| formula | symmetry | functional | ionization energy [eV] |
|---|---|---|---|
| InV2O6 (100) | C2, monoclinic | ML-r²SCAN | 5.67 |